La₂LiSn₆ [P3̄m1] | ML-r2SCAN | smallest principal value of unscreened ħω_p 2.95 eV
NS₂Ti₆ [C2/m] | ML-r2SCAN | smallest principal value of unscreened ħω_p 2.35 eV
Hf₂Ni₃Rh [P4/mmm] | ML-r2SCAN | smallest principal value of unscreened ħω_p 3.01 eV
Co₃Ge₂PSc₃ [P6̄2m] | ML-r2SCAN | smallest principal value of unscreened ħω_p 1.44 eV
Ba2Ag3AsIn4 [P-4m2] | ML-r2SCAN | smallest principal value of unscreened ħω_p 2.10 eV
AsNi₂Pd [R3̄m] | ML-r2SCAN | smallest principal value of unscreened ħω_p 3.84 eV
GaRu₄Sn₆TiW₄ [P3̄m1] | ML-r2SCAN | smallest principal value of unscreened ħω_p 1.92 eV
Mg₄ScY₅ [P4/mmm] | ML-r2SCAN | smallest principal value of unscreened ħω_p 1.96 eV
Ca₈MgZn₄Zr₆ [C2/m] | ML-r2SCAN | smallest principal value of unscreened ħω_p 1.19 eV
Ir₂La₃PdZr₃ [P6̄2m] | ML-r2SCAN | smallest principal value of unscreened ħω_p 2.44 eV
Al₃Hf₂Zn₃ [Immm] | ML-r2SCAN | smallest principal value of unscreened ħω_p 4.21 eV
LiTi13Al26 [Pmmm] | ML-r2SCAN | smallest principal value of unscreened ħω_p 1.88 eV